Compound & Symmetry & Case & Method & Remark & Result \\
\hline
V$_4$SrK$_2$O$_{12}$ & P4/nbm & - & ML-r²SCAN & - & static relative permittivity 7.4 \\
Pt & Fm-3m & dilute Au solute & ML-r²SCAN & - & solution energy relative to the elemental solute 0.22 eV \\
Al$_2$Sr$_5$F$_{16}$ & Ccce & - & ML-r²SCAN & - & average electron effective mass 0.56 m_e \\
amorphous SiO2/HfO2 with an oxide layer of U, at 3.6×10¹⁴ cations/cm² & - & - & ML-r²SCAN & a learned potential made the glass; this method failed a lab check; the HfO2 is largely crystalline & V$_{th}$ shift -0.257 V \\
PtPd$_2$Se$_6$ & C2/m & - & ML-r2SCAN+rVV10 & - & modulus of rigidity 22.7 GPa \\
Ca-doped Al at 400 K & - & - & ML-r²SCAN & - & GB segregation free energy -1.14 eV \\
GaTcTiC & P6$_3$mc & - & ML-r2SCAN, quasi-harmonic to first order & - & average linear CTE at 300 K (r2SCAN) 7.4 ppm/K \\
spinel Co$_2$MgO$_4$ & - & point defect Mg$_\text{Co}$, in the growth limit that most favours this defect & ML-r2SCAN with HSE06 band edges & further charges may be stable & defect formation energy E^f for a mid-gap Fermi level 0.41 eV \\
Mo$_3$Os/Si(001) interface, with Se segregated at the interface & - & - & ML-r²SCAN & - & specific interface energy γ$_i$ 0.79 J/m² \\
Al(100) on an AgAuF$_4$(100) substrate & - & - & ML-r2SCAN+rVV10 with HSE06 band edges & this method failed a lab check & E$_c$ − E$_F$ at the interface 0.88 eV \\
Pd(110)–monolayer MoS$_2$ interface & - & - & ML-r2SCAN+rVV10 with HSE06 band edges & this method failed a lab check & E$_c$ − E$_F$ at the interface 0.91 eV \\
Al(100)–monolayer PtS$_2$ interface & - & - & ML-r2SCAN+rVV10 with HSE06 band edges & this method failed a lab check & E$_c$ − E$_F$ at the interface 1.09 eV \\
In$_8$Te$_{12}$S$_3$ & C2/c & (111)-oriented surface, from the bulk band edges & ML-HSE06 & - & valence band maximum below the vacuum level 5.78 eV \\
NiMo$_3$ & Pm-3n & (210)-oriented surface & ML-PBEsol & - & work function 4.53 eV \\
Cu$_3$Se$_2$/CdZnTe$_2$(110) interface & - & - & ML-r2SCAN with HSE06 band edges & this method failed a lab check & E$_c$ − E$_F$ at the interface 0.89 eV \\
SrSiO$_4$H$_2$ & Fdd2 & - & ML-r²SCAN & - & static relative permittivity 7.7 \\
P42/nmc Nb4O5(100) on P212121 BaSiO3(001) & - & - & ML-r2SCAN+rVV10 & this method failed a lab check & separation work 1.32 J/m² \\
ZnO(11-20)/Cr$_2$O$_3$(0001) interface & - & - & ML-r2SCAN+rVV10 with HSE06 band edges & - & hole barrier from ZnO into Cr$_2$O$_3$ -0.12 eV \\
PdCoO$_2$/AlGaN$_2$(0001) interface & - & - & ML-r2SCAN with HSE06 band edges & this method failed a lab check & E$_c$ − E$_F$ at the interface 1.45 eV \\
β-(Al$_x$Ga$_{1-x}$)$_2$O$_3$ (x = 0.25)/β-Al$_{1.25}$In$_{0.5}$Ga$_{0.25}$O$_3$, strained to β-AlGaO$_3$ (010) & - & - & an ML model of a dielectric-dependent hybrid+SOC & this method failed a lab check & electron barrier from β-Al$_{0.5}$Ga$_{1.5}$O$_3$ into β-Al$_{1.25}$In$_{0.5}$Ga$_{0.25}$O$_3$ -0.20 eV \\
HgZn3S4 & I-42m & (102) surface & ML-r2SCAN+rVV10 & - & valence band maximum below the vacuum level 6.21 eV \\
AgN3O4·2H2O & C2/c & - & ML-r2SCAN+rVV10 & - & average electron effective mass 6.6 m_e \\
Yb(CH$_3$ON)$_2$(HCO$_2$)$_3$ & C2 & - & ML-r²SCAN & - & modulus of rigidity 15.6 GPa \\
CaSiN$_2$ & Pbca & point defect As$_\text{Si}$ & ML-HSE06 & further charges may be stable & charge-state transition level (0/−1) referenced to the VBM 3.03 eV \\